Zr3SiAs3 (R-3) / ML-r²SCAN+rVV10 / ε_2 at 1.25 eV excluding the intraband (Drude) term: 20.4
Ga4La2NiPd3 (P-4m2) / ML-r2SCAN meta-GGA / ε_2 at 1.25 eV excluding the intraband (Drude) term: 22.9
Al9Ba4Cr2Zr (R3m) / ML-r2SCAN meta-GGA / ε_2 at 1.25 eV excluding the intraband (Drude) term: 28.5
Sc3Zr2Sb3 (P63/mcm) / ML-r²SCAN+rVV10 / ε_2 at 1.25 eV excluding the intraband (Drude) term: 20.5